Surrogate-model predictions for known or invented materials (not first-principles results).

With ML-r2SCAN+U and HSE06, we obtain for CrAs2O7 [C2/c] a static dielectric constant of 9.1.
With ML-DFT (r2SCAN), we obtain for potassium silicofluoride [Fm-3m] a static dielectric constant of 4.76.
Calculations on Gd5Sc6B9O30 [R3c] with ML-DFT (r2SCAN) yield a static dielectric constant of 14.0.
Calculations on Sr2Ca2SbAsO [I4mm] with ML-r2SCAN and r2SCAN+rVV10 yield a static dielectric constant of 17.3.
Calculations on In2ClF [Pmc2_1] with ML-DFT (r2SCAN) yield a static dielectric constant of 28.9.
Calculations on FeTaTiO6 [P4_2nm] with ML-r2SCAN+U and HSE06 yield a static dielectric constant of 63.5.
Calculations on Sr2AgSbO6 [P2_1/c] with ML-DFT (r2SCAN) yield a static dielectric constant of 14.3.
With ML-r2SCAN+D4, we obtain for HN [Fmm2] a static dielectric constant of 3.65.